At the ML-r²SCAN level, Ba2Mg2Zn3 [C2/m] shows a plasma energy ħω_p of 3.4 eV.
According to ML-r²SCAN, Ni6MnCu5 [Immm] has a plasma energy ħω_p of 4.9 eV.
At the ML-r²SCAN level, EuPtSb [Pnma] shows a plasma energy ħω_p of 2.5 eV.
According to ML-r²SCAN, YNb3Ga8 [P3m1] has a plasma energy ħω_p of 2.3 eV.
According to ML-r²SCAN, Y<sub>2</sub>Ni<sub>3</sub>IrP<sub>4</sub> [P-4m2] has a plasma energy ħω_p of 3.4 eV.
At the ML-r²SCAN level, DyZn<sub>2</sub>Sn [Fm-3m] shows a plasma energy ħω_p of 6.0 eV.
According to ML-r²SCAN, Hf<sub>2</sub>Nb<sub>7</sub>Au<sub>7</sub>Se<sub>3</sub>F<sub>14</sub> [P3m1] has a plasma energy ħω_p of 1.9 eV.
According to ML-r²SCAN, AuTi<sub>14</sub>ScTb<sub>3</sub>N<sub>19</sub> [#123] has a plasma energy ħω_p of 3.9 eV.
At the ML-r²SCAN level, Ag<sub>8</sub>Fe<sub>2</sub>Sb [C2/m] shows a plasma energy ħω_p of 4.3 eV.
According to ML-r²SCAN, In<sub>2</sub>NbO<sub>3</sub> [P2<sub>1</sub>] has a plasma energy ħω_p of 3.7 eV.
At the ML-r²SCAN level, SnP [I4mm] shows a plasma energy ħω_p (r2SCAN) of 7.5 eV.
According to ML-r²SCAN, AgCoTe4 [P2/m] has a plasma energy ħω_p of 2.9 eV.
According to ML-r²SCAN, Ca<sub>5</sub>Cu<sub>4</sub>Ag<sub>4</sub>Au<sub>23</sub> [R-3m] has a plasma energy ħω_p of 4.5 eV.
According to ML-r²SCAN, Ag<sub>6</sub>Cu<sub>3</sub>F<sub>14</sub> [P3] has a plasma energy ħω_p of 0.5 eV.
At the ML-r²SCAN level, Ca<sub>8</sub>Ga<sub>21</sub>Cu<sub>4</sub>Pd<sub>7</sub> [I-42m] shows a plasma energy ħω_p of 3.4 eV.
At the ML-r²SCAN level, In3O2 [P-3m1] shows a plasma energy ħω_p of 4.2 eV.
According to ML-r²SCAN, Ag<sub>3</sub>OF [P-3m1] has a plasma energy ħω_p of 0.7 eV.
According to ML-r²SCAN+rVV10, In18As15S4 [R3] has a plasma energy ħω_p of 1.8 eV.
According to ML-r²SCAN, Zr<sub>2</sub>Fe<sub>3</sub>CoNiMo [I-4m2] has a plasma energy ħω_p of 2.8 eV.
At the ML-r²SCAN, from the Fermi surface level, ScTe<sub>2</sub>Se [Cmcm] shows an average plasma frequency of 6.7 eV.
According to ML-r²SCAN+rVV10, Ta<sub>6</sub>Hg<sub>3</sub>H<sub>4</sub>F<sub>3</sub> [R3] has a plasma energy ħω_p of 2.6 eV.
According to ML-r²SCAN+rVV10, VPdCuP<sub>2</sub> [Pnma] has a plasma energy ħω_p of 2.2 eV.
According to ML-r²SCAN+U, SrAg3Ni4O12 [Imm2] has a plasma energy ħω_p of 1.9 eV.
At the ML-r²SCAN+U level, MgFe2AsO4 [C2/c] shows a plasma energy ħω_p of 3.0 eV.